crystal	symmetry	system	method	remark	result
a-Si0.8Zr0.2O2/Si stack	-	-	ML-r²SCAN with hybrid band edges	a learned potential made the glass; this method failed a lab check	conduction band offset (Si0.8Zr0.2O2 relative to Si) 2.59 eV
amorphous Ga56Zn34Se10 oxide	-	-	ML-r²SCAN+rVV10	a learned potential made the glass	density 5.18 g/cc
Sc5Co4Ag	P4/mmm	(110) surface	an ML model of the study of adsorption in HSE06+D4 (starting from r²SCAN's structures)	-	S adsorption energy (HSE06+D4) -3.65 eV
amorphous C4Co12Fe78P6	-	-	ML-r2SCAN	a learned potential made the glass	ΔEf 0.07 eV per atom
Ca7TaTiMnBi3O25	P21	(021) surface plane	ML-r2SCAN	-	surface energy per unit area 0.95 J m⁻²
Nb2Cr4C3	P-3m1	(10-11) surface plane	an ML model of the study of adsorption in HSE06+D4 (starting from r²SCAN's structures)	-	H adsorption energy (HSE06+D4) -1.04 eV
β-Ga2O3/β-(InxGa1−x)2O3 (x = 0.25) interface, strained to β-Al0.75Ga1.25O3 (−201)	-	-	an ML model of a dielectric-dependent hybrid with spin–orbit coupling	this method failed a lab check	valence band offset (β-Ga2O3 relative to β-In0.5Ga1.5O3) -0.37 eV
In0.375Ga0.625As0.4375Sb0.5625/GaAs1−xSbx (x = 0.6875) interface, strained to InAs (001)	-	-	ML-HSE06 with spin–orbit coupling	this method failed a lab check	valence band offset (In0.375Ga0.625As0.4375Sb0.5625 relative to GaAs0.3125Sb0.6875) -0.12 eV
Ca3ZnO4	P4/mmm	(111) surface plane	ML-r2SCAN	-	surface energy per unit area 0.94 J m⁻²
crystalline Ti3YC4 on amorphous ZrO2	-	-	ML-r2SCAN	a learned potential made the glass	ideal work of separation with unrelaxed surfaces 4.06 J m⁻²
Sm5Ti5Mn3Cr2Ge10	Cm	(011) surface	ML-r2SCAN	-	vacuum work function 3.57 eV
ScRh3 on 6H-SiC(000-1)	-	-	ML-r2SCAN	-	energy per unit interface area 0.51 J m⁻²
amorphous Si0.53La0.44Mg0.03O1.75	-	-	ML-r²SCAN+rVV10	a learned potential made the glass	ΔEf -3.39 eV per atom
Mg3Ir2Zn	Cmmm	-	ML-r2SCAN	-	plasma energy ħω_p 4.97 eV
stack with a mixed oxide of gadolinium (75%) and tin (25%) between amorphous SiO2 and amorphous HfO2	-	-	ML-r2SCAN	a learned potential made the glass; this method failed a lab check; the HfO2 is largely crystalline	ΔVth -0.359 V
bilayer Nb2CuS4	-	-	ML-r²SCAN+rVV10	this method failed a lab check	work of separation 0.404 J m⁻²